Rough figures, taken from calculations and perturbed at random.

What does approximate r2SCAN give for the bulk-to-interface segregation energy ΔE_seg (Si₀.₅Ge₀.₅ bulk reference) of lead substituted for germanium or silicon at the interface of Si₀.₅Ge₀.₅ grown on Si(001) (1.69×10¹⁴ per cm²) (remark: the alloy is an ordered stand-in)? about 0.0 eV.
Density functional theory with approximate r2SCAN+rVV10 with HSE06 band edges puts the hole barrier from the bottom layer into the top layer for a bilayer with LaOBr on top of HfS₂ (remark: this method failed a lab check: barrier for holes) at about 0.64 eV.
Next is Ga for Si in the film (site 11, with 7 Ti and 2 Si as neighbours) at a contact of amorphous Ti0.50(Si,Ge)0.50 on Si0.5Ge0.5, sample 7, where approximate r2SCAN (VASP, relaxed) puts the segregation energy relative to the bulk at -0.13 eV.
The metastable donor ionization energy (+/0) that approximate HSE06 assigns to an oxygen divacancy (v(O)–v(O)) in θ-alumina (C2/m) is 2.84 eV.
Method: approximate r2SCAN; property: bulk-to-interface segregation energy ΔE_seg (Si₀.₅Ge₀.₅ bulk reference); structure: In in place of Ge or Si at the interface of Si0.5Ge0.5 on Si(110) (1.19×10¹⁴ per cm²) (remark: the alloy is an ordered stand-in); value: 0.0 eV.
System: Ga- or In-site Zn at the In₀.₅Ga₀.₅As-on-InP(001) interface (0.72×10¹⁴ per cm²); functional: approximate r2SCAN; bulk-to-interface segregation energy ΔE_seg (In₀.₅Ga₀.₅As bulk reference): 0.1 eV.
The approximate r2SCAN functional places the lowest total energy found for defects 4.76 Å apart minus that of the nearest pair in the +2 charge state for Sb on Sn's site next to Sb on Sn's site in rutile SnO2 (P42/mnm) at -0.17 eV.
